Surrogate-model predictions

the hexagonal LaZn5(0001)/cubic V3Si(100) interface was studied in estimated r2SCAN+rVV10, where its work per unit area to separate the interface into two free surfaces equals 3.15 J/m².
the tetragonal Ti4O5(001)/W(100) (Im-3m) interface was studied in estimated r2SCAN+rVV10, where its work per unit area to separate the interface into two free surfaces equals 3.77 J/m².